Machine-learning estimates, not calculations

## monoclinic HfO2, nearest-neighbour configuration of a single Ta atom replacing Hf and W on the Hf sublattice
ML-HSE06 results
fixed-charge binding energy (q = -3): 0.18 eV

## wurtzite AlN, interstitial H atom with interstitial Fe as its nearest neighbour
surrogate HSE06 results
binding energy (positive if they attract) (Fe_i(0) + H_i(-1) → Fe_i–H_i(-1)): 0.32 eV